Rough figures, taken from calculations and perturbed at random

monoclinic HfO2, Nb on Hf's site next to Sc on Hf's site; approximate HSE06; energy of the 0/-1 transition above the valence band top: 3.99 eV
wurtzite GaN, germanium replacing a gallium atom next to magnesium at a gallium site; approximate HSE06; energy released by the reaction Ge_Ga(+1) + Mg_Ga(-1) → Ge_Ga–Mg_Ga(0): 0.52 eV